formula & space group & functional & polaronic hole mass [m₀] \\
\hline
SnHgNa$_{2}$S$_{4}$ & P-1 & ML-r2SCAN+rVV10 and r2SCAN & 2.17 \\
MgSiO$_{3}$ & R-3 & ML-r2SCAN & 11.5 \\
NiSc2O4 & Fd-3m & ML-r2SCAN & 4.7 \\
InAl$_{2}$YO$_{6}$ & Pnma & ML-r2SCAN & 9.5 \\